Surrogate-model predictions

| compound | space group | case | method | remark | transition level ε(-4/-5) measured from the VBM [eV] |
|---|---|---|---|---|---|
| HfO$_{2}$ | Pca2$_{1}$, No. 29 | W atom occupying a Hf lattice site complexed with an Y atom occupying a Hf lattice site | ML-estimated HSE06 | shallow levels aren't counted | 5.52 |